Machine-learning estimates, not calculations

According to ML-HSE06, S occupying one O site adjacent to N occupying one O site in wurtzite ZnO in P63mc (remark: shallow levels aren't counted) has a +3/+1 charge-state transition energy above the VBM of 0.54 eV.
According to ML-predicted HSE06, P on the Si sublattice and one Sb atom in place of a host Si atom on neighbouring sites in hafnon (HfSiO4) (remark: shallow levels aren't counted) has a ε(+2/0) above the valence band maximum of 4.36 eV.
According to estimated HSE06, one Al atom in place of a host Ga atom and the Al-on-In substitution side by side in InGaZnO4 in P2/m (an ordered alloy) (remark: shallow levels aren't counted) has a +1/0 level, VBM-referenced of 0.09 eV.
At the ML-estimated r2SCAN level, C migration by the interstitial mechanism in ZrO2 in P21/c (monoclinic, charge 0) shows a hopping barrier for long-range diffusion of 2.18 eV.
According to ML-predicted r2SCAN, Ag(i) carrying total charge 0 in Si (diamond-cubic) has a migration enthalpy of 0.37 eV.
According to ML-HSE06, substitutional In on the Sn sublattice next to Si in place of one O atom in rutile SnO2 (remark: shallow levels aren't counted) has an energy of the +3/+1 transition above the valence band top of 2.04 eV.
According to ML-predicted r2SCAN, interstitial Ti, q = 0 in SiC in F-43m (3C) has a diffusion barrier of 2.27 eV.
According to ML-predicted HSE06, the first-neighbour pair formed by the Y-on-Hf substitution and one N atom in an interstitial position in monoclinic HfO2 has a binding energy of the pair in charge state -4 of -0.35 eV.
At the surrogate HSE06 level, the Al monovacancy as a nearest neighbour of one C atom in place of a host O atom in θ-Al2O3 shows a binding energy (attraction positive) for C_O(-2) + v_Al(-3) → C_O–v_Al(-5) of -2.12 eV.
At the ML-HSE06 level, the H interstitial and interstitial C on neighbouring sites in wurtzite AlN in P63mc (remark: shallow levels aren't counted) shows a -1/-3 charge-state transition energy above the VBM of 5.03 eV.
At the surrogate HSE06 level, carbon in place of one nitrogen atom paired with calcium in place of one gallium atom in wurtzite GaN (remark: shallow levels aren't counted) shows a distance of the +2/0 level below the conduction band of 2.4 eV.
At the ML-HSE06 level, a complex of carbon in place of one oxygen atom and iron in place of one gallium atom in beta-Ga2O3 in C2/m shows a complex binding energy with E_F at the host's own trapped hole's level of -0.12 eV.
According to surrogate HSE06, a complex of a Sb atom occupying a Si site and Te at a N site in β-Si3N4 has a fixed-charge binding energy for Sb_Si(-1) + Te_N(+1) → Sb_Si–Te_N(0) of 1.57 eV.
According to surrogate HSE06, a complex of a single C interstitial and the Ni_i defect at nearest-neighbour separation in C in Fd-3m (remark: shallow levels aren't counted) has a +1/0 transition level relative to the CBM (downward) of 3.53 eV.
According to ML-HSE06, carbon at a molybdenum site next to substitutional sodium on the molybdenum sublattice in 2H-MoS2 in P63/mmc (remark: shallow levels aren't counted) has a depth of the -2/-3 level below the CBM of 0.38 eV.
At the ML-predicted r2SCAN level, Na_N bound to a nearest-neighbour N vacancy in WC-type TaN shows a diffusion barrier of 4.86 eV.